Estimates, from a fitted model

For each compound: ML-estimated relative permittivity; ML-estimated melting temperature T_m [kelvin]; ML-estimated volume per atom [Å³]; ML-estimated incompressibility [gigapascals]
Nd$_{6}$Mg$_{2}$Ir$_{2}$O$_{15}$ (neodymium magnesium iridium oxide) | 18 1981 12.8 151
Dy0.92Lu0.08Cl3 (C2/m) | 6.9 984 29 24.8
Ba$_{3}$SeS$_{2}$ | 11 2128 34 44.8
FeBi(SeS$_{3}$)$_{3}$ | 12 613 25 20.1
Ba2Ho0.9Eu0.1NbCe0.018O6.036 | 41 2557 15.1 145
Ca$_{4}$La$_{3}$GdO$_{10}$ (calcium lanthanum gadolinium oxide) | 24 2192 15.4 113
AgCo$_{0.94}$Ni$_{0.06}$O$_{2.058}$ (silver cobalt nickel oxide) | 12 1540 11.0 168
HoMnN$_{3}$ (holmium manganese nitride) | 22 1702 11.5 154